All values below are estimates from a machine-learned model of what the named method would give, not calculations or measurements. Some random noise has been added.

In surrogate r2SCAN, the best-site segregation energy associated with an extra Hf atom between lattice sites at the interface of Si(110) with an overlayer of PdGa5 (remark: an idealized interface) is -2.0 eV.
The segregation energy per dopant atom that surrogate r2SCAN assigns to the Au interstitial at the Si(111) face beneath a layer of Mo3Ge (remark: an idealized interface) is -2.1 eV.
In surrogate r2SCAN+rVV10, the work of separation (relaxed separated slabs minus the joined interface, per unit area, with the impurity on its preferred side) associated with In(101) on tungsten carbide-type MoC(10-11) with 1 ML of P between them (remark: this method has passed no lab check, and failed one on pairs that react) is 0.70 J/m2.
Evaluating the segregation energy (best interface site versus semiconductor bulk, negative values favour pile-up) for vanadium at an interstitial site at the interface that Si(110) forms with Ca (remark: an idealized interface) with surrogate r2SCAN gives about -2.03 eV.
Going by surrogate r2SCAN, the relaxed film-substrate work of separation for the Ru(0001)/SrO(110) (rock salt structure) stack with 7.1 Si atoms per square nanometre between the layers (remark: not checked against measurements) should be about 2.2 J/m2.
In the surrogate HSE06 description of a complex of the Ti interstitial and H substituting for N at nearest-neighbour separation in BN (F-43m), the pair binding strength (energy by which the neutral pair lies below its separate neutral constituents) is 5.6 eV.
The separation energy per unit area (after relaxation, impurity kept on the side that minimizes the energy) obtained with surrogate r2SCAN+rVV10 for Ni(001) in contact with X2 oxyorthosilicate-type Y2SiO5(001) across an interface containing 6.2e14 atoms/cm² of S (remark: this method failed a lab check: a work of adhesion's change between two substrates) is 0.8 J/m².
Modelling the LaPd3/Si(001) heterointerface hosting P on the Si sublattice (remark: an idealized interface) with surrogate r2SCAN, one finds that the dopant segregation energy (positive if the dopant prefers the semiconductor interior to every interface site) is -1.10 eV.
Surrogate HSE06 pair binding energy (neutral charge states, negative if unbound) for one Bi atom in place of a host La atom paired with Ag occupying one La site at nearest-neighbour distance in La2O3 (P-3m1): 3.21 eV.
Density functional theory with surrogate r2SCAN puts the interfacial segregation energy (energy at the preferred interface site, taking the semiconductor interior as zero) for substitutional C at the Si(111) face beneath a layer of Er (remark: an idealized interface) at about -0.9 eV.
Method: surrogate HSE06; property: interstitial-to-cluster binding energy; structure: the defect in Ge (Fd-3m) made by adding the Na interstitial to the Al3V cluster (remark: all defects neutral); value: about 1.4 eV.
The surrogate r2SCAN+rVV10 functional places the work of separation (relaxed separated slabs minus the joined interface, per unit area, with the impurity on its preferred side) for Sn(100) bonded to Fe2P-type Pd2Si(10-11) with a sheet density of 1.1e15 B atoms per cm² in between (remark: this method has passed no lab check, and failed one on pairs that react) at 1.35 J/m².
If you need the relaxed separation energy per unit area for Ni(111) on rutile-type RuO2(110) with 3.8e14 Mg atoms per square centimetre between them (remark: this method has passed no lab check, and failed one on pairs that react), surrogate r2SCAN+rVV10 gives 1.96 J/m2.
